Surrogate-model predictions for materials that may not exist:

[ML-r²SCAN] Y2MgCu (space group P4/mmm): Pugh's ratio B/G = 1.91
[ML-r2SCAN+rVV10] cubic SnRb4S4 (space group P-43n, cubic): Pugh's ratio B/G = 2.48
[ML-r²SCAN] monoclinic Cr5ZnCe7N11 (space group Cm, monoclinic): Pugh's ratio B/G = 1.59
[ML-r²SCAN] CdC2N4H2 (space group Pnnm): Pugh's ratio B/G = 2.75
[ML-r2SCAN+rVV10] Mo5O6 (space group P21/c): Pugh's ratio B/G = 2.29
[ML-r²SCAN] cubic LaH3 (space group Fm-3m, cubic): Pugh's ratio B/G = 2.40
[ML-r2SCAN+U] triclinic Cr6V3Li6CsO20 (space group P-1, triclinic): Pugh's ratio B/G = 1.66
[ML-r²SCAN] tetragonal ZnRe14Si (space group P4/mmm, tetragonal): Pugh's ratio B/G = 2.02
[ML-r2SCAN+rVV10] CdSb4Y4Se (space group R3m): Pugh's ratio B/G = 1.82
[ML-r²SCAN] tetragonal BiAlGa6 (space group P4/mmm, tetragonal): Pugh's ratio B/G = 6.29
[ML-r²SCAN] BaGdON (space group R3m): Pugh's ratio B/G = 1.95
[ML-r2SCAN+rVV10] monoclinic Y5Te6 (space group C2/m, monoclinic): Pugh's ratio B/G = 1.69
[ML-r²SCAN] hexagonal Ga2PtMg6 (space group P-62m, hexagonal): Pugh's ratio B/G = 1.89
[ML-r²SCAN] tetragonal ZrTaY2Si2 (space group P-4m2, tetragonal): Pugh's ratio B/G = 1.84
[ML-r2SCAN+rVV10] orthorhombic Ca3SbAs (space group Pmmn, orthorhombic): Pugh's ratio B/G = 1.52
[ML-r²SCAN] cubic AuTi3N (space group Pm-3m, cubic): Pugh's ratio B/G = 1.80
[ML-r²SCAN] monoclinic RuBaAc2O6 (space group P21/c, monoclinic): Pugh's ratio B/G = 3.35
[ML-r²SCAN] hexagonal V2Ru2Ra6Na2O17 (space group P63/mmc, hexagonal): Pugh's ratio B/G = 2.02
[ML-r2SCAN+U] triclinic Ti2Cr2LaCa3Se12 (space group P1, triclinic): Pugh's ratio B/G = 2.01
[ML-r²SCAN] tetragonal NiMo4Co5 (space group P4/mmm, tetragonal): Pugh's ratio B/G = 2.13
[ML-r²SCAN] Tm5Sc6Ag2Ir4 (space group I4/mmm): Pugh's ratio B/G = 2.96
[ML-r2SCAN+rVV10] BiSnSe (space group P4/nmm): Pugh's ratio B/G = 2.33
[ML-r²SCAN] monoclinic Mo4Gd7LaO24 (space group C2/c, monoclinic): Pugh's ratio B/G = 2.28
[ML-r²SCAN] Sr2PdAu7 (space group P-4m2): Pugh's ratio B/G = 5.99
[ML-r²SCAN] orthorhombic Ga2Cu2PdLa (space group Cmmm, orthorhombic): Pugh's ratio B/G = 2.47
[ML-r²SCAN] Ca2Mg2ZnSi4Pt4 (space group Pmmm): Pugh's ratio B/G = 2.53
[ML-r²SCAN] rhombohedral Sc5Lu5Eu2Te8 (space group R3m, rhombohedral): Pugh's ratio B/G = 1.80
[ML-r²SCAN] tetragonal CoNi2Cr (space group P4/mmm, tetragonal): Pugh's ratio B/G = 1.67
[ML-r²SCAN] orthorhombic Au5Rh5Ag10La4 (space group Pmmm, orthorhombic): Pugh's ratio B/G = 2.84
[ML-r²SCAN] monoclinic Ni7Nb19Dy14Ge19 (space group C2/m, monoclinic): Pugh's ratio B/G = 1.85
[ML-r²SCAN] trigonal LuSmRbC (space group P321, trigonal): Pugh's ratio B/G = 1.75
[ML-r²SCAN] cubic Ga7Li (space group Fm-3m, cubic): Pugh's ratio B/G = 4.67